Estimated by a model fitted to DFT

## tetragonal FeNi (001)/orthorhombic Mo2C (101) junction
surrogate r2SCAN+rVV10 results
work of separation: 4.3 J/m²

## cubic RuAl (110)/cubic BAs (110) junction
surrogate r2SCAN+rVV10 results
remark: this method failed a lab check: work of separation
work of separation: 2.9 J/m²

## C15 ScNi2 (111)/hexagonal WN (10-12) junction
surrogate r2SCAN+rVV10 results
work of separation: 4.5 J/m²

## orthorhombic Cu2SnTe3 (010)/cubic BaZrO3 (100) junction
surrogate r2SCAN+rVV10 results
remark: this method failed a lab check: work of separation
work of separation: 0.5 J/m²

## monoclinic Nb6C5 (11-1)/SnSe (100) [Pnma] junction
surrogate r2SCAN+rVV10 results
remark: this method failed a lab check: work of separation
work of separation: 1.8 J/m²

## cubic Nb3Al2C (100)/hexagonal NdGa2 (0001) junction
surrogate r2SCAN+rVV10 results
work of separation: 3.2 J/m²

## fcc Au (111)/hexagonal BaAgSb (10-10) junction
surrogate r2SCAN+rVV10 results
remark: this method failed a lab check: work of separation
work of separation: 1.3 J/m²

## Pm-3m ErMg(111) on P4/mbm Nb3Si2(100)
surrogate r2SCAN+rVV10 results
work of separation: 3.1 J/m²

## orthorhombic antiperovskite Ba3GeO (010)/orthorhombic BaI2 (100) junction
surrogate r2SCAN+rVV10 results
work of separation: 0.6 J/m²

## Fm-3m PtIn2(110) on P42/m La2Pd2O5(100)
surrogate r2SCAN+rVV10 results
remark: this method failed a lab check: work of separation
work of separation: 1.1 J/m²

## rhombohedral CuInO2 (11-20)/rhombohedral CuAlO2 (01-12) junction
surrogate r2SCAN+rVV10 results
work of separation: 1.1 J/m²

## CuAu (101) coating on Ti-terminated PbTiO3 (100) (tetragonal perovskite type)
surrogate r2SCAN+rVV10 results
remark: this method failed a lab check: a work of adhesion's change between two substrates
work of separation: 1 J/m²